Surrogate-model predictions

| compound | case | method | result |
|---|---|---|---|
| wurtzite GaN | single N interstitial immediately neighbouring one C atom in place of a host N atom | ML-estimated HSE06 | binding energy for all-neutral constituents 2.59 eV |
| 3C-SiC | substitutional gallium on the silicon sublattice paired with a vacant carbon site | ML-predicted HSE06 | association energy for Ga_Si(-1) + v_C(+2) → Ga_Si–v_C(+1) 1.83 eV |
| β-Ga2O3 | substitutional N on the O site adjacent to substitutional Ta on the Ga site | ML-predicted HSE06 | association energy for N_O(0) + Ta_Ga(+2) → N_O–Ta_Ga(+2) -0.18 eV |
| m-ZrO2 | La_Zr-Sn_Zr pair | surrogate HSE06 | energy gain upon La_Zr(+1) + Sn_Zr(+1) → La_Zr–Sn_Zr(+2) 0.36 eV |